{"formula": "Li3 O14 V1 W2 Zr2", "sg": "P1, triclinic", "xc": "ML-DFT (r2SCAN)", "G-modulus [GPa]": 56}
{"formula": "Cu9 Ga8 Zn1", "sg": "P-31m, trigonal", "xc": "ML-DFT (r2SCAN)", "G-modulus [GPa]": 36.5}
{"formula": "amorphous Al93H7 at 3.102 g/cm³", "xc": "ML-r2SCAN+rVV10", "remark": "a learned potential made the glass", "E_form [eV atom⁻¹]": 0.17}
{"formula": "C4 Ni1 Zr3", "sg": "C2, monoclinic", "xc": "ML-DFT (r2SCAN)", "B0 [GPa]": 222}
{"formula": "interface of InxGa1−xAs (x = 0.8125) with InxAl1−xAs (x = 0.8125), strained to InP (001)", "xc": "ML-HSE06+SOC", "remark": "this method failed a lab check", "VBO (first layer − the second layer) [eV]": 0.10}
{"formula": "B2 Ni2 Zn1", "sg": "I4/mmm, tetragonal", "xc": "ML-DFT (r2SCAN)", "G-modulus [GPa]": 88}
{"formula": "single-layer h-BN supported on Y(0001)", "xc": "ML-r2SCAN+rVV10 with HSE06 band edges", "remark": "this method failed a lab check", "Schottky barrier height for electrons [eV]": 1.44}
{"formula": "R-3m Sr2NBr(0001) on P6322 BaAl2O4(0001)", "xc": "ML-r2SCAN+rVV10 with HSE06 band edges", "VBO (film − the substrate) [eV]": 0.96}
{"formula": "single-layer MoSe2 supported on CuZn(110)", "xc": "ML-r2SCAN+rVV10 with HSE06 band edges", "remark": "this method failed a lab check", "Schottky barrier height for electrons [eV]": 0.58}
{"formula": "K6 O7 Si2", "sg": "P21/c, monoclinic", "case": "Ga dopant on a Si site (GaSi), Δμ at the growth limit of lowest defect ΔHf", "xc": "ML-r2SCAN with HSE06 band edges", "remark": "further charges may be stable", "formation energy for EF in the middle of the band gap [eV]": 0.19}
{"formula": "Cr3 O5(001) slab", "sg": "P-1, triclinic", "xc": "an ML model of the study of adsorption in HSE06+D4 (starting from r2SCAN's structures)", "ΔE_ads of S (HSE06-D4) [eV]": -0.19}
{"formula": "As2 Bi6 Ga5 Th2", "sg": "P4/mmm, tetragonal", "xc": "ML-r2SCAN, from the Fermi surface", "mean plasma frequency [eV]": 3.87}
{"formula": "Al3 Co2 Y5", "sg": "Cmcm, orthorhombic", "xc": "ML-DFT (r2SCAN)", "bulk resistivity at room temperature [uOhm cm]": 162}
{"formula": "Re(0001) on YOF(0001) (rhombohedral oxyfluoride structure)", "xc": "ML-r2SCAN+rVV10", "remark": "this method failed a lab check", "ideal work of separation [J/m^2]": 0.56}
{"formula": "Cu2WS4", "sg": "I-42m", "case": "Co on Cu's site", "xc": "ML-hybrid DFT (HSE06)", "remark": "further charges may be stable", "transition level ε(+/0) measured from the VBM [eV]": 0.33}
{"formula": "Mn5TeSe4", "sg": "R-3", "xc": "ML-DFT (r2SCAN)", "static dielectric constant ε0": 22.8}
{"formula": "Sc10Pa2TiC11", "sg": "C222", "xc": "ML-DFT (r2SCAN)", "plasma frequency [eV]": 1.21}
{"formula": "R-3m GeSb2Te4(0001) on Fm-3m BaS(100)", "xc": "ML-r2SCAN+rVV10 with HSE06 band edges", "VBO (film − the substrate) [eV]": 0.75}
{"formula": "single-layer InSe supported on Sb(01-12)", "xc": "ML-r2SCAN+rVV10 with HSE06 band edges", "remark": "this method failed a lab check", "Schottky barrier height for electrons [eV]": 0.28}
{"formula": "single-layer BiOBr supported on HfN(100)", "xc": "ML-r2SCAN+rVV10 with HSE06 band edges", "remark": "this method failed a lab check", "Schottky barrier height for electrons [eV]": -0.89}
{"formula": "Li6CrSi3Pb3S13", "sg": "Cm", "xc": "ML-DFT (r2SCAN)", "electronic contribution to the dielectric constant from r2SCAN": 5.71}
{"formula": "YSe/Si(111) interface, with segregated Sb", "xc": "ML-DFT (r2SCAN)", "interface energy per unit area [J/m^2]": 0.24}
{"formula": "Ag5 Ba1 La4(100) slab", "sg": "P4/mmm, tetragonal", "xc": "ML-DFT (r2SCAN)", "work function Φ [eV]": 3.17}
{"formula": "R-3m YOF(0001) on P-3m1 Tm2O2S(01-11)", "xc": "ML-r2SCAN+rVV10 with HSE06 band edges", "remark": "4f levels left out", "VBO (film − the substrate) [eV]": -1.78}
{"formula": "TiFeIrGa", "sg": "F-43m", "xc": "ML-DFT (r2SCAN)", "plasma frequency [eV]": 1.01}
{"formula": "interface of Hg0.375Zn0.625S0.3125Se0.6875 with InAs, strained to InP (001)", "xc": "ML-HSE06+SOC", "remark": "this method failed a lab check", "VBO (first layer − the second layer) [eV]": -0.71}
{"formula": "B6 Ca4 Mg3 Ru15 Y2", "sg": "R3m, rhombohedral", "xc": "ML-DFT (r2SCAN)", "estimated band gap Eg [eV]": 0.00}
{"formula": "Cu1 Li1 Se4 Y2", "sg": "R3m, rhombohedral", "case": "Ce dopant on a Li site (CeLi)", "xc": "ML-hybrid DFT (HSE06)", "remark": "further charges may be stable", "transition level ε(0/-) measured from the VBM [eV]": 2.08}
{"formula": "Cu3 Mo1 Te4", "sg": "P-43m, cubic", "xc": "ML-r2SCAN, quasi-harmonic to first order", "αV/3 at 300 K (r2SCAN) [×10⁻⁶ K⁻¹]": 14.1}
{"formula": "Cs3SrPb2F9", "sg": "P1", "xc": "ML-DFT (r2SCAN)", "hole mass [mₑ]": 1.19}
{"formula": "P", "sg": "Cmce", "case": "dilute B solute on P's site", "xc": "ML-r2SCAN+rVV10", "solution energy relative to the elemental solute [eV]": 0.88}
{"formula": "lead chloroplatinate", "sg": "C2, monoclinic", "xc": "ML-r2SCAN+U+rVV10", "CBM effective mass [mₑ]": 1.58}